Estimates, from a fitted model

# ML-estimated bandgap [electronvolts]; ML-estimated maximum zone-centre phonon frequency [cm⁻¹]
KNb<sub>4</sub>N<sub>7</sub>, 1.5 856
SiGe<sub>0.97</sub>Ni<sub>0.03</sub>, 1.0 447
Ca<sub>2</sub>NbGaO<sub>6</sub>, 3.9 799
PrTbS<sub>3</sub>, 2.2 332
ZnGaAl<sub>0.75</sub>In<sub>0.25</sub>S<sub>4</sub>, 3.6 444
ZrZn<sub>3</sub>Bi<sub>3</sub>, 0.11 225
Bi<sub>8</sub>Cl<sub>2</sub>O<sub>11</sub>, 2.8 613
Li<sub>2</sub>Pb<sub>3</sub>C<sub>3</sub>O<sub>9</sub>F<sub>2</sub>, 4.4 1523
K<sub>0.9</sub>Rb<sub>0.1</sub>CdCl<sub>3</sub> (Pnma, no. 62), 5.0 264
Zr<sub>0.37</sub>Ti<sub>0.63</sub>Se<sub>3</sub>, 0.70 346
Cs<sub>6</sub>Na<sub>3</sub>InSb<sub>4</sub> (P6<sub>3</sub>/mmc, no. 194), 0.79 215
Zn<sub>3</sub>Se<sub>4</sub>, 1.8 241
SrPNO<sub>2</sub>, 5.8 1239
CdMoS<sub>7</sub>Sb<sub>2</sub>, 1.7 441
Ca0.02Co0.98F3, 2.8 597
ZrPt0.01O1.99 (P42/nmc), 5.4 673
Na3Ga3S20Ge7, 3.2 458
Rb<sub>3</sub>TaSe<sub>4</sub>, 2.7 280
BaZrTe<sub>4</sub>, 0.56 207
RbYbZnS<sub>3</sub> (Cmcm, no. 63), 2.5 350
BaAg<sub>2</sub>TiSe<sub>4</sub>, 1.4 311
HoFe0.7Sc0.3O3, 2.2 679
GaSe<sub>0.06</sub>Te<sub>0.94</sub>, 1.6 281
Pd<sub>2</sub>Nd<sub>2</sub>Co<sub>4</sub>O<sub>11</sub>, 0.8 668
Tl<sub>1.95</sub>Ag<sub>0.05</sub>Mn<sub>2</sub>O<sub>7</sub>, 1.6 687
K0.5Na0.5Fe2BiO5, 1.9 709
RhGeS<sub>0.97</sub>Se<sub>0.03</sub>, 1.0 406
Pb0.85Sr0.15O (P4/nmm), 2.4 507
BiI0.04Br0.96O, 2.5 482
Zn<sub>0.97</sub>Cu<sub>0.03</sub>O, 3.2 564
Cs2Hg2.99Mg0.01S4, 2.8 344
Ga<sub>4</sub>GeS<sub>7</sub> (Pc, no. 7), 3.3 414